Estimates for ideal, clean interfaces

cubic barium sulfide (100)/cubic xenon(110) stack; ML-predicted r2SCAN+rVV10; work per unit area to separate the interface into two free surfaces 0.11 J/m²
Cmcm CaAg(001) on Fm-3m ScAs(100); ML-predicted r2SCAN+rVV10; work per unit area to separate the interface into two free surfaces 1.31 J/m²
cubic SrTl(110)/tetragonal indium bismuthide (001) stack; ML-predicted r2SCAN+rVV10; work per unit area to separate the interface into two free surfaces 0.91 J/m²
hexagonal scandium monotelluride (101̄1)/tetragonal NbRu(110) stack; ML-predicted r2SCAN+rVV10; work per unit area to separate the interface into two free surfaces 2.92 J/m²